Surrogate-model predictions for possibly hypothetical materials (not calculations):

1. Zr5Rh6Zn in Immm: ML-r2SCAN plasma frequency 3.72 eV
2. BaZrO3 in R3m, neutral Ba vacancy, Ba-rich: ML-r2SCAN formation energy 9.68 eV